PaMn4CuS8 in R3m, #160 was studied in ML-r2SCAN+rVV10, where its bulk modulus equals 77 GPa. Au6Ca2Sr in P6/mmm, #191 was studied in ML-r2SCAN, where its plasma frequency equals 5.21 eV. Within ML-GW (G0W0@HSE06), MgReN3 in Aem2 is found to have an estimated energy gap of 2.83 eV. Within ML-r2SCAN+rVV10, a TaC(100) contact to single-layer WSi2N4 is found to have an unrelaxed interfacial cleavage energy of 0.44 J/m2. The S_Zn defect in Zn4TeS3 in R3m, #160 was studied in ML-r2SCAN+rVV10 with HSE06 band edges (remark: further charges may be stable), where its (0/-) defect level above the top of the valence band equals 0.66 eV. Within ML-r2SCAN, Ru3Au3Ga in C2/m is found to have a ΔH_f of 0.02 eV atom⁻¹. W2CuCaO8 in P-1, #2 was studied in ML-r2SCAN, where its bulk modulus equals 95 GPa. Within ML-HSE06, the Cl_S defect in LuGdS3 in Cmcm, #63 (remark: further charges may be stable) is found to have a (0/-) defect level above the top of the valence band of 2.01 eV. Within ML-TASK, BiCaO3 in C2/m, #12 is found to have an estimated energy gap of 1.10 eV. Within ML-r2SCAN, the Te_Pd + Pd_Te antisite pair in PdNb2Te6 in C2/m, #12 (charge: 0) is found to have a formation energy of a close antisite pair of 2.01 eV. NiCa2O4 in Fd-3m, #227 was studied in ML-r2SCAN+U, where its G equals 43.2 GPa. Within ML-r2SCAN, a dilute In dopant in Pt is found to have an enthalpy of dissolution of the solute from its elemental form of -1.69 eV. Within ML-r2SCAN, AlBa4 in Ibam, #72 is found to have a plasma frequency of 1.41 eV. Within ML-r2SCAN, the (116) surface of ZrGaAl4 in P4/mmm is found to have a surface energy γ of 1.14 J/m2. Within ML-r2SCAN+rVV10, SrGe3Te4 in Pm, #6 is found to have an effective hole mass of 0.36 mₑ. Zn2SnO4(100) [Imma] [spinel (110)]/Ho2O3(110) [Ia-3] was studied in ML-r2SCAN+rVV10 with HSE06 band edges (remark: 4f levels left out), where its valence band lineup (film measured from the substrate) equals 0.35 eV. Within ML-r2SCAN, the (010) InCd2Mg5TlTe8 surface in P2/m, #10 is found to have an IP of 4.80 eV. Within ML-RPBE, the (10-10) In2Pd2Sc surface in P-3m1, #164 is found to have a surface energy γ of 1.00 J/m2. the (211) RhCo surface in Pm-3m, #221 was studied in ML-r2SCAN, where its surface energy γ equals 2.31 J/m2. Within ML-r2SCAN, the Nb3Ga2/6H-SiC(0001) metal-semiconductor junction is found to have a specific interface energy γ_i of 2.23 J/m2. Within ML-r2SCAN, MoRe on amorphous HfSiO4 (remark: a learned potential made the glass; this method failed a lab check) is found to have an effective gate work function φ_m,eff of 4.19 eV. Within ML-r2SCAN+rVV10, the (010) Hg2CsFrO10 surface in P-1, #2 is found to have an IP of 5.04 eV. Ti3Y2O9 in Pna21, #33 was studied in ML-r2SCAN+rVV10, where its effective hole mass equals 5.6 mₑ. the (100) GeSe2 surface in P21/c, #14 was studied in ML-r2SCAN+rVV10, where its surface energy γ equals 0.12 J/m2. Tm2Bi3S6 in C2/m, #12 was studied in ML-r2SCAN (remark: 4f levels left out), where its estimated energy gap equals 0.00 eV. Within ML-r2SCAN, AuCl in P3221, #154 is found to have an electronic contribution to the dielectric constant from r2SCAN of 5.03. Within ML-r2SCAN, Sc2HfN3 in C2/m is found to have a G of 180 GPa. Within ML-r2SCAN, Al and Ga on each other's sites in AgGa2Al9 in P4/mmm (charge: 0) is found to have a formation energy of a close antisite pair of -0.07 eV. amorphous In14Se33S24Te29 was studied in ML-r2SCAN with HSE06's shift (remark: a learned potential made the glass; this method failed a lab check), where its estimated E_g (Tauc) equals 0.85 eV. AlGa2CuBa in I-4m2, #119 was studied in ML-r2SCAN, where its estimated energy gap equals 0.00 eV. Within ML-r2SCAN, TiAg2S3 in C2/m, #12 is found to have a conduction-band effective mass of 1.65 mₑ. Within ML-r2SCAN with HSE06 band edges, the V_Al defect in AlAs in F-43m, #216 (remark: further charges may be stable) is found to have a (0/-) defect level above the top of the valence band of 0.78 eV.